Surrogate-model predictions for possibly hypothetical materials (not calculations)

ML-r²SCAN gives B9 Hf3 Ir9 Lu1 in P-1 a lead of parallel spins over the best other order of -1 meV per magnetic atom.
ML-r2SCAN+rVV10 shifted to the HSE06 gap gives FrPbAs in R3m an onset of direct absorption at 10 per μm of 1.72 eV.